Every entry in this file is a machine-learned estimate of what the listed functional would return, not a calculated or measured result. Some random noise has been added.

ML-predicted HSE06 | Cl on C's site next to interstitial Hf in 4H-SiC (P63mc) | binding energy (positive if they attract) (between neutral defects) | 1.22 eV
The entry for Li on Ti's site next to P on Sr's site in tetragonal SrTiO3 (I4/mcm) records the ML-predicted HSE06 binding energy (positive if they attract) (between neutral defects) as 4.6 eV.
Our ML-predicted HSE06 estimate of the binding energy of the complex (neutral defects, isolated defects minus complex) for the Sb_{Ga}-V_{As} associate in CuAu-type In0.5Ga0.5As (ordered arrangement of the alloy atoms) is 1.90 eV.
For Bi on B's site next to interstitial Al in BN (F-43m), we find the ML-predicted HSE06 binding energy (positive if they attract) (between neutral defects) to be -0.1 eV.
According to ML-predicted HSE06, the binding energy (positive if they attract) (between neutral defects) for Cl on O's site next to interstitial Nb in α-Al2O3 (R-3c) equals about -0.9 eV.
At the ML-predicted HSE06 level, the complex binding energy for neutral pair from neutral constituents (energy released on pairing) for interstitial Al next to interstitial S in Si2N2O (Cmc21) is 5.1 eV.
We consider Cd at a site normally held by Mo paired with Ru on the Mo sublattice at nearest-neighbour distance in 1L-MoSe2, for which the ML-predicted HSE06 neutral complex binding energy is about 1.3 eV.
